Estimates for ideal, clean interfaces

crystal; functional; remark; ideal work of separation [J m-2]
TiSi2-type RuAl2(111) covered by monoclinic V2O5(001); ML-r²SCAN+rVV10; -; 2.6
Cu(111) bonded to Sn-terminated Ti2SnC(0001); ML-r²SCAN+rVV10; this method has passed no lab check, and failed one on pairs that react; 2.4
orthorhombic PbBr2(001) covered by cubic CdTe(111)B; ML-r²SCAN+rVV10; -; 0.4
trigonal Ag2BaS2(0001) covered by tetragonal MgH2(100); ML-r²SCAN+rVV10; -; 0.6
cubic Ir(100) covered by hexagonal WN(10-12); ML-r²SCAN+rVV10; -; 5.9
CsCl-type YbPd(111) covered by trigonal HfTe2(0001); ML-r²SCAN+rVV10; -; 1.4
Fm-3m ScAs(100) on I4mm BaSrTi2O6(110) [perovskite (100)]; ML-r²SCAN+rVV10; this method failed a lab check: work of separation; 1.8
Pm-3n Nb3Te(100) on Fd-3m HfMo2(100); ML-r²SCAN+rVV10; -; 5.2
CuAu(101) on Ti2N(111) (anti-rutile structure); ML-r²SCAN+rVV10; this method has passed no lab check, and failed one on pairs that react; 2.6
R-3m PdCoO2(0001) on Pm-3m SmRh(111); ML-r²SCAN+rVV10; -; 4.6
P63/mcm Zr5Si3(10-10) on Pm-3m Sc3InN(110); ML-r²SCAN+rVV10; -; 2.7
P63mc ZnO(11-20) on Cmc21 Ca3Ti2O7(110); ML-r²SCAN+rVV10; -; 1.6